Neural-network predictions for materials that may not exist.

ML-r2SCAN run on CuAl2O(SeO3)3 (space group Pmna), Cu–Al exchange defect, charge: 0 finished: energy to exchange two nearby atoms = 0.40 eV
ML-r2SCAN run on intermetallic Ni3In (space group P4/nmm), In–Ni exchange defect, charge: 0 finished: energy to exchange two nearby atoms = 1.02 eV
ML-r2SCAN+rVV10 run on Sr2Ca2GaRhO (space group P21/c), Rh–Ca exchange defect, charge: 0 finished: energy to exchange two nearby atoms = 3.56 eV
ML-r2SCAN run on intermetallic Cu6Fe7 (space group R-3m), Fe–Cu exchange defect, charge: 0 finished: energy to exchange two nearby atoms = 0.07 eV